Estimated by a model fitted to DFT

{"compound": "SiC", "space_group": "F-43m", "system": "H_Si–V_Si complex, q = +1, 3C", "method": "ML-HSE06", "long-range migration barrier [eV]": 4.45}
{"compound": "HfO2", "system": "+3 state of mobile interstitial Co, monoclinic", "method": "estimated HSE06", "diffusion barrier [eV]": 3.54}